# Predictions of a model fitted to DFT for known or invented materials (not calculations)

formula & space group & system & functional & antisite pair formation energy (nearby sites) [eV] \\
\hline
Zn8Cu7Ag & P4bm & Zn–Cu exchange defect, charge: 0 & ML-DFT-r2SCAN & -0.02 \\